Estimated by a model fitted to DFT

{"formula": "monoclinic HfO2", "case": "Fe on Hf's site next to interstitial C", "xc": "surrogate HSE06", "remark": "shallow levels aren't counted", "thermodynamic charge transition level (+4/+3) from the valence band [eV]": 0.13}